{"formula": "HfRu (110)/LaRh2 (111) interface", "xc": "ML-r2SCAN+rVV10", "remark": "this method failed a lab check", "work per unit area to separate the interface into two free surfaces [J m⁻²]": 3.19}
{"formula": "InGaP2 (100) [zincblende (110)]/MnAs (10-11) interface, fit 3", "xc": "ML-r2SCAN+rVV10", "remark": "this method failed a lab check", "work per unit area to separate the interface into two free surfaces [J m⁻²]": 1.47}
{"formula": "SiO2 (100) [P41212]/Cu3NbSe4 (100) interface", "xc": "ML-r2SCAN+rVV10", "remark": "this method failed a lab check", "work per unit area to separate the interface into two free surfaces [J m⁻²]": 1.11}
{"formula": "hexagonal GaN (10-10)/CaCO3 (0001) interface", "xc": "ML-r2SCAN+rVV10", "remark": "this method failed a lab check", "work per unit area to separate the interface into two free surfaces [J m⁻²]": 1.11}
{"formula": "ZrSi2 (010)/cubic GaN (111)A interface", "xc": "ML-r2SCAN+rVV10", "remark": "this method failed a lab check", "work per unit area to separate the interface into two free surfaces [J m⁻²]": 3.83}
{"formula": "SrTiO3 (100)/AlAs (100) interface", "xc": "ML-r2SCAN+rVV10", "remark": "this method failed a lab check", "work per unit area to separate the interface into two free surfaces [J m⁻²]": 1.73}
{"formula": "Pmmn CuTe(001) on R-3m TlBiS2(0001)", "xc": "ML-r2SCAN+rVV10", "remark": "this method failed a lab check", "work per unit area to separate the interface into two free surfaces [J m⁻²]": 0.25}
{"formula": "Ti3Al (20-21)/AlInN2 (100) [wurtzite (11-20)] interface", "xc": "ML-r2SCAN+rVV10", "remark": "this method failed a lab check", "work per unit area to separate the interface into two free surfaces [J m⁻²]": 3.55}
{"formula": "V3B4 (001)/ScTaO4 (010) interface", "xc": "ML-r2SCAN+rVV10", "remark": "this method failed a lab check", "work per unit area to separate the interface into two free surfaces [J m⁻²]": 2.25}
{"formula": "Ti (10-10)/K3P (0001) interface", "xc": "ML-r2SCAN+rVV10", "remark": "this method failed a lab check", "work per unit area to separate the interface into two free surfaces [J m⁻²]": 1.10}
{"formula": "V (100)/NiB (010) interface", "xc": "ML-r2SCAN+rVV10", "remark": "this method failed a lab check", "work per unit area to separate the interface into two free surfaces [J m⁻²]": 4.51}
{"formula": "P4/nmm PrSF(001) on P63mc BeO(11-20)", "xc": "ML-r2SCAN+rVV10", "remark": "this method failed a lab check", "work per unit area to separate the interface into two free surfaces [J m⁻²]": 0.48}
{"formula": "CoB (110)/LaCd (111) interface", "xc": "ML-r2SCAN+rVV10", "remark": "this method failed a lab check", "work per unit area to separate the interface into two free surfaces [J m⁻²]": 3.43}
{"formula": "TaSb2 (001)/TiC (100) interface, fit 2", "xc": "ML-r2SCAN+rVV10", "remark": "this method failed a lab check", "work per unit area to separate the interface into two free surfaces [J m⁻²]": 2.49}
{"formula": "P63/m Ba4Ta2O9(10-12) on F-43m GaAs(111)A, fit 2", "xc": "ML-r2SCAN+rVV10", "remark": "this method failed a lab check", "work per unit area to separate the interface into two free surfaces [J m⁻²]": 0.99}
{"formula": "Cu2O (111)/BaWO4 (101) interface", "xc": "ML-r2SCAN+rVV10", "remark": "this method failed a lab check", "work per unit area to separate the interface into two free surfaces [J m⁻²]": 0.89}